Estimates, from a fitted model

# ML-estimated bulk modulus [gigapascals]; ML-estimated thermal conductivity [W/(cm K)]; ML-estimated Young's modulus [GPa]; ML-estimated shear modulus μ [gigapascals]
InAu 80 0.63 62 20.8
Sr2PFeO6 149 0.042 168 65
Ca4MgH2O6 72 0.046 111 45.1
Bi2BaAl2Se7 31.0 0.0042 43.1 16.8
NaBaMg2F7 (space group No. 227) 69 0.020 88 35.6
NdFeSi2O7 128 0.037 159 62
Al0.12B0.88 185 0.61 354 154
CoIO 32.4 0.043 48.7 19.1